Learned estimates of DFT results (not calculations).

At the ML-DFT-r2SCAN level, Ta3O7F [P-1] shows a Pugh's ratio B/G of 2.0. At the ML-r2SCAN+U level, LaLiO4 [I41/a] shows a Pugh's ratio B/G of 2.5. At the ML-r2SCAN+rVV10 level, MgAg2F6 [P-1] shows a Pugh's ratio B/G of 2.5. At the ML-DFT-r2SCAN level, LaCoSn3 [I4mm] shows a Pugh's ratio B/G of 2.3. At the ML-DFT-r2SCAN level, Bi6SeO12 [R-3] shows a Pugh's ratio B/G of 4.2. At the ML-DFT-r2SCAN level, Ti3MgHf2 [P4/mmm] shows a Pugh's ratio B/G of 1.8. According to ML-DFT-r2SCAN, Y5RhIn4 [P4/mmm] has a Pugh's ratio B/G of 2.5. At the ML-DFT-r2SCAN level, Li3In3SiSn2Se8S4 [I-4] shows a Pugh's ratio B/G of 1.9. According to ML-DFT-r2SCAN, Au3ZrTe4 [P-43m] has a Pugh's ratio B/G of 2.0. According to ML-DFT-r2SCAN, Ir5TlSi [P4/mmm] has a Pugh's ratio B/G of 2.7. According to ML-DFT-r2SCAN, Ni5ScP [P4/mmm] has a Pugh's ratio B/G of 2.4. At the ML-DFT-r2SCAN level, Co2PtAl9 [P4/mmm] shows a Pugh's ratio B/G of 1.9. At the ML-DFT-r2SCAN level, ordered IrGe0.5Sn0.5 [P21/m] shows a Pugh's ratio B/G of 2.8. According to ML-DFT-r2SCAN, Er4(Te4O10)(SeO4)4 [P-1] has a Pugh's ratio B/G of 1.4. At the ML-r2SCAN+rVV10 level, SrGaAlS4 [P4/nbm] shows a Pugh's ratio B/G of 1.6. At the ML-DFT-r2SCAN level, Sc4Zn4In2Si5Pt5 [Pnma] shows a Pugh's ratio B/G of 2.2. At the ML-r2SCAN+rVV10 level, ScOCl [C2/m] shows a Pugh's ratio B/G of 1.9. At the ML-r2SCAN+rVV10 level, BaYAgSe3 [Cmcm] shows a Pugh's ratio B/G of 1.9. At the ML-DFT-r2SCAN level, Ti2Pt5AlP2 [P3m1] shows a Pugh's ratio B/G of 3.4. At the ML-DFT-r2SCAN level, Cu3MgCr8Se16 [R3m] shows a Pugh's ratio B/G of 2.8. At the ML-r2SCAN+U level, Ca3Si5O12 [C2/c] shows a Pugh's ratio B/G of 1.7. At the ML-DFT-r2SCAN level, TmPdGa [Pnma] shows a Pugh's ratio B/G of 3.8. According to ML-DFT-r2SCAN, SrPt2O4 [I41/a] has a Pugh's ratio B/G of 3.3. According to ML-r2SCAN+rVV10, MgAl2Te2Se2 [P1] has a Pugh's ratio B/G of 1.9.